{"compound": "C2H12VN10O6", "space_group": "P-1", "method": "ML-r2SCAN+rVV10", "elastic constant (C66) [GPa]": 13.2}
{"compound": "Sc3Pt12Al", "space_group": "P4/mmm, #123", "method": "ML-r²SCAN", "volume [Å³ per atom]": 15.5}
{"compound": "AgCu2Se2", "space_group": "P-421m, #113", "method": "ML-r²SCAN", "colour CIELAB (L*)": 48.7}
{"compound": "Rh(001) on TaN(001) (rock salt structure)", "method": "ML-r2SCAN+rVV10", "remark": "this method failed a lab check", "contact angle [degrees]": 61}